Estimates for ideal, clean interfaces

crystal  theory  work of separation [J/m²]
film of monoclinic Ni$_3$Sn$_4$(100) on D0a Cu$_3$Al(021)  surrogate r2SCAN+rVV10  2.7
film of orthorhombic Bi$_2$O$_2$S(021) on rhombohedral NaInSe$_2$(01$\bar{1}$2)  surrogate r2SCAN+rVV10  0.4